Learned estimates of DFT results for materials that may not exist

At the ML-r2SCAN level, Y3Mg8Ga6Sn6Rh8 [P4/mmm] shows a −ε′/ε″ (633 nm) of 0.10. At the ML-r2SCAN level, MoGe4 [I4/mmm, tetragonal] shows a −ε′/ε″ (633 nm) of 0.02. According to ML-r2SCAN, Mg3Ir5Fe2 [P4/mbm, tetragonal] has a −ε′/ε″ (633 nm) of 0.11. According to ML-r2SCAN, YAuMg5 [P4/mmm, tetragonal] has a −ε′/ε″ (633 nm) of 0.48.